Estimates, from a fitted model

# ML-estimated characteristic Debye temperature [K]; ML-estimated tensile modulus [GPa]
Mn2.58Sc0.08Rh5B2, 361 220
Na$_{0.3}$Nb$_{0.7}$V$_{0.3}$Te$_{2}$, 171 52
SiRh$_{2}$, 373 240
CaTe$_{2}$, 217 55
TlCl$_{0.94}$F$_{0.06}$, 130 22
Nb0.85Mn2.15, 413 220
SeRuO, 455 280
BiCoDy (F$\bar{4}$3m, No. 216), 225 110
Cu$_{8}$Pt$_{21}$, 281 210
TbNbZr, 201 72
BaCo2Si9, 511 180
LuAl6Br6, 209 37
Fe0.39Co0.61, 459 210
Ce$_{3}$Ti$_{4}$Rh$_{3}$, 190 56
HfNbFe, 292 170
ZrCu2Pd2C, 314 170
BaGeB$_{2}$, 374 110
Nb$_{5}$Si$_{2}$P, 446 300
Al$_{0.59}$Li$_{2.41}$, 377 24
Sm4Ir, 166 57
RbMgP, 302 48
MoVLa, 202 71
Mg$_{1.89}$Ni$_{1.11}$As$_{2}$O$_{8}$, 518 140
YB2Os3, 364 310